All results below come from a machine-learned surrogate that estimates what the named method would give; none is a calculation or measurement. Some random noise has been added.

Going by surrogate DFT-HSE06, the binding energy (neutral defects, energy released on pairing) for Ru on Ge's site next to interstitial S in diamond-cubic Ge (Fd-3m) should be 1.10 eV.
For Cd (0001) on LiTaO₃ (11-20) (lithium niobate structure) with C at an areal density of 12.3 nm^-2 where the two meet (remark: not checked against measurements), surrogate DFT-r2SCAN gives the film-substrate work of separation (including relaxation, with the impurity remaining on the surface where it is more stable) as 0.6 J m-2.
The surrogate DFT-HSE06 data give the Eb (positive if bound) for neutral pair from neutral constituents for Mo on B's site next to Sb on B's site in BN (F-43m) as about 0.23 eV.
The value we adopt for the surrogate DFT-HSE06 binding energy for neutral pair from neutral constituents (positive means attraction) of the Zn_Ga–Va_In pair in CuAu-I ordered In0.5Ga0.5As (long-range-ordered alloy) is 0.33 eV.
For a cluster of two S and two C substituted next to a vacancy in Si, the surrogate DFT-HSE06 total neutral-cluster binding energy is 7.08 eV.
This section concerns NiAl (110) on CoSi (001) (FeSi structure) with 0.45 ML of Cl where the two meet (remark: not checked against measurements), whose interfacial work of separation (both surfaces relaxed, impurity retained by the one that binds it more strongly) in surrogate DFT-r2SCAN is about 0.5 J m-2.
In this work, the binding energy (positive if they attract) (between neutral defects) for the Ga-vacancy pair (Ga_W–V_S) in 2H-tungsten disulfide (P63/mmc) at the surrogate DFT-HSE06 level is 1.1 eV.
Here the Eb (neutral defects, isolated defects minus complex) for the complex formed by the Zr interstitial and the vanadium interstitial in CuAu-I ordered InGaAs2 (P-4m2, an ordered alloy) is given by surrogate DFT-HSE06 as about 0.9 eV.
